Predictions of a model fitted to DFT for real and hypothetical materials

formula & symmetry & system & theory & remark & result \\
\hline
tetragonal HgCd$_3$Te$_4$ & I-42m & vanadium-for-Hg substitution, under the most favorable growth conditions for the defect & ML-r²SCAN+rVV10 with HSE06 band edges & further charges may be stable & defect formation energy with E$_F$ halfway between the VBM and CBM 1.04 eV \\
Zn-doped Rh at 850 K & - & - & ML-DFT (r2SCAN) & - & intergranular segregation free energy -0.24 eV \\